Estimated by a model fitted to DFT

Crystal & Method & Work of separation (WoS) [J m⁻²] \\
\hline
tetragonal BaTiO3(100) with a Ca4Al6O13(100) overlayer & ML-estimated r2SCAN+rVV10 & 1.51 \\
V(110) with a LuRh2(110) overlayer & ML-estimated r2SCAN+rVV10 & 5.17 \\
YB2(10-11) with an In(001) overlayer & ML-estimated r2SCAN+rVV10 & 1.81 \\
GaSb(100) with a NdSF(001) overlayer & ML-estimated r2SCAN+rVV10 & 0.43 \\